ML-r2SCAN gives NaPaO3 [R3c] an energy distance from the lowest conduction band to the next of 0.1 eV.